Estimated by a model fitted to DFT

We ran estimated r²SCAN+rVV10 on orthorhombic CdP2 (100) with a monoclinic NdNbO4 (010) overlayer and found that its work of separation is 0.68 J/m².
When orthorhombic OsAs2 (010) with a hexagonal C (0001) overlayer is calculated with estimated r²SCAN+rVV10 (remark: this method failed a lab check: work of separation), the work of separation is 0.38 J/m².
When triclinic Te3SeO8 (001) with an orthorhombic ZnSiN2 (100) overlayer is calculated with estimated r²SCAN+rVV10, the work of separation is 1.17 J/m².
We ran estimated r²SCAN+rVV10 on cubic Cu3Au (100) with an orthorhombic ScGe (111) overlayer and found that its work of separation is 2.68 J/m².
When the Ta (110)/rutile-structured TiO2 (101) interface is calculated with estimated r²SCAN+rVV10 (remark: this method failed a lab check: a work of adhesion's change between two substrates), the work of separation is 2.84 J/m².
We ran estimated r²SCAN+rVV10 on cubic CsCl (100) with a tetragonal Mo3B2 (201) overlayer (remark: this method failed a lab check: work of separation) and found that its work of separation is 0.82 J/m².
We ran estimated r²SCAN+rVV10 on cubic PtAl (100) with an AlB2-type ThNi2 (0001) overlayer and found that its work of separation is 3.59 J/m².
When hexagonal Na3Sb (0001) with a CuAu-I-type MnPt (110) overlayer is calculated with estimated r²SCAN+rVV10 (remark: this method failed a lab check: work of separation), the work of separation is 1.06 J/m².
When orthorhombic ZrGe2 (010) with a cubic PdCu3 (111) overlayer is calculated with estimated r²SCAN+rVV10, the work of separation is 3.1 J/m².
When the Al (001)/Ta-terminated tungsten carbide-structured TaN (10−11) interface is calculated with estimated r²SCAN+rVV10 (remark: this method has passed no lab check, and failed one on pairs that react), the work of separation is 3.54 J/m².
We ran estimated r²SCAN+rVV10 on monoclinic YNbO4 (22-1) with a monoclinic PbTi3O7 (001) overlayer and found that its work of separation is 1.17 J/m².
We ran estimated r²SCAN+rVV10 on cubic V3Sb (100) with a cubic LuPd (100) overlayer and found that its work of separation is 3.51 J/m².
When Pbam Bi2Al4O9(010) on Pm-3m KMgH3(110) is calculated with estimated r²SCAN+rVV10, the work of separation is 0.58 J/m².
When L12 TmIn3 (100) with a cubic HfN (100) overlayer is calculated with estimated r²SCAN+rVV10, the work of separation is 2.28 J/m².
When tetragonal NbAs (001) with a hexagonal YCu5 (10-10) overlayer is calculated with estimated r²SCAN+rVV10, the work of separation is 3.23 J/m².
We ran estimated r²SCAN+rVV10 on orthorhombic PtSi (100) with a bct In (110) overlayer and found that its work of separation is 2.13 J/m².
When orthorhombic ThSe2 (101) with a B32 LiGa (110) overlayer is calculated with estimated r²SCAN+rVV10 (remark: this method failed a lab check: work of separation), the work of separation is 0.91 J/m².
We ran estimated r²SCAN+rVV10 on tetragonal Ta2Ni (110) with a tetragonal TaRu (110) overlayer and found that its work of separation is 5.49 J/m².
When Fm-3m ZrC(100) on P-4m2 CdZnTe2(100) [zincblende (110)] is calculated with estimated r²SCAN+rVV10 (remark: this method failed a lab check: work of separation), the work of separation is 0.66 J/m².
We ran estimated r²SCAN+rVV10 on P21 Te2O5(100) on Pnnm Bi2O2S(021) and found that its work of separation is 0.61 J/m².
We ran estimated r²SCAN+rVV10 on rhombohedral SrCeN2 (10-14) with a Co2Si-type Ni2Ge (100) overlayer (remark: this method failed a lab check: work of separation) and found that its work of separation is 2.37 J/m².
We ran estimated r²SCAN+rVV10 on tetragonal CuGaS2 (101) with a cubic InP (110) overlayer and found that its work of separation is 0.91 J/m².
When trigonal La2O3 (0001) with a cubic ZrN (100) overlayer is calculated with estimated r²SCAN+rVV10 (remark: this method failed a lab check: work of separation), the work of separation is 1.64 J/m².
We ran estimated r²SCAN+rVV10 on tetragonal KInTe2 (100) with a rhombohedral Cs2O (0001) overlayer and found that its work of separation is 0.32 J/m².